Crystal  Theory  Remark  Young's modulus E [GPa]
non-crystalline Si-W (34 at.% W, balance Si)  ML-r2SCAN+rVV10  a learned potential made the glass  178
non-crystalline La-Si-Al-O (cation ratio La:Si:Al = 46:43:11)  ML-r2SCAN+rVV10  a learned potential made the glass  79
amorphous Mo oxynitride with 66% N  ML-r2SCAN+rVV10  a learned potential made the glass  134
amorphous C63Si37 at 2.153 g/cm³  ML-r2SCAN+rVV10  a learned potential made the glass  162
amorphous Si63Zr26Ti11 oxide  ML-r2SCAN+rVV10  a learned potential made the glass  72
amorphous Co69Y31  ML-DFT-r2SCAN  a learned potential made the glass; the modulus is about 15% above a fully relaxed glass's  78
non-crystalline Si29.9Ca8.1Zr2.4O33.4N26.2  ML-r2SCAN+rVV10  a learned potential made the glass  123
non-crystalline Zr-Bi-Nb-O (cation ratio Zr:Bi:Nb = 59:33:8)  ML-r2SCAN+rVV10  a learned potential made the glass  93
non-crystalline La-Ta-Sr-Ba-O (cation ratio La:Ta:Sr:Ba = 76:11:8:5)  ML-r2SCAN+rVV10  a learned potential made the glass  74
amorphous Ni93Zr7 oxynitride with 17% N  ML-r2SCAN+rVV10  a learned potential made the glass  108
non-crystalline Sn-In-Ga-Al-O (cation ratio Sn:In:Ga:Al = 57:23:14:6)  ML-r2SCAN+rVV10  a learned potential made the glass  126
non-crystalline Sn-W-Zr-O (cation ratio Sn:W:Zr = 43:37:20)  ML-r2SCAN+rVV10  a learned potential made the glass  78